Formula	Symmetry	System	Functional	Remark	Result
amorphous Ge7Se51Te42	-	-	ML-r2SCAN+rVV10	a learned potential made the glass	tensile modulus 16 GPa
CuCrRhSe4	No. 47	-	ML-r²SCAN	-	predicted band gap 0.0 eV
MgI2 (0001) (P-3m1)/Sb2Te3 (0001) (R-3m) stack	-	-	ML-r2SCAN+rVV10	this method failed a lab check	work of separation per unit area 0.2 J m-2
GaAs0.4375Sb0.5625/AlAs on GaAs0.875Sb0.125(001)	-	-	ML-HSE06 + spin-orbit coupling	this method failed a lab check	valence band discontinuity ΔE_v (positive if higher in GaAs0.4375Sb0.5625) 1.3 eV
olivine-type Mg2GeSe4	-	Sb_Ge defect	ML-r2SCAN with HSE06 band edges	further charges may be stable	(0/-1) acceptor level above the valence band 1.8 eV
Mn4(CO3)I6·H2O	No. 11	-	ML-HSE06	-	predicted band gap 3.5 eV
Zr3Pd	No. 223	-	ML-r²SCAN	-	intrinsic resistivity at 300 K 74 μΩ cm
melt-quenched amorphous SiLaTiOxNy (Si:La:Ti = 49:40:11, O:N = 70:30)	-	-	ML-r²SCAN	a learned potential made the glass	formation energy -2.7 eV per atom